# Surrogate-model predictions for real and hypothetical materials

Ca4GeGa3 in Pmm2 by ML-r²SCAN+rVV10 → incompressibility 44.1 GPa
cubic BaAsO3 in #221, neutral oxygen vacancy, O-rich by ML-r2SCAN → defect formation enthalpy ΔH_f 1.78 eV
Mg4ON2 in R3m by ML-r2SCAN → hole effective mass m_h* 2.46 m_e
Aea2 Si2CN4(100) on P21/m ZrSe3(001) by ML-r²SCAN+rVV10 with HSE06 band edges → valence band offset ΔE_v (positive if lower in ZrSe3) -1.13 eV
AlAsO4 in P-421m, neutral O vacancy, O-rich by ML-r2SCAN → defect formation enthalpy ΔH_f 3.81 eV
orthorhombic Sc2FeGe6 in #38 by ML-r2SCAN → modulus of elasticity in shear 60 GPa
orthorhombic AsLiO3 (110) surface in #57 by ML-r2SCAN → IP 7.87 eV
In0.3125Ga0.6875As/Al0.1875Ga0.8125Sb on GaSb(001) by ML-HSE06+SOC (remark: this method failed a lab check) → conduction band offset ΔE_c (positive if lower in In0.3125Ga0.6875As) 0.97 eV
triclinic CuSe2O6 in #2 by ML-r²SCAN+U (remark: without LO-TO splitting) → highest optical phonon frequency at Γ 897 cm^-1
Ni(001) on Y2SiO5(001) (X2 oxyorthosilicate structure) by ML-r²SCAN+rVV10 with HSE06 band edges → Schottky barrier height for electrons 3.26 eV
monoclinic YV3O9 (100) surface in #11 by ML-r2SCAN → IP 8.43 eV
orthorhombic ScLa3Te6 in #39 by ML-r2SCAN → clamped-ion permittivity ε_∞ computed with the r2SCAN functional 9.8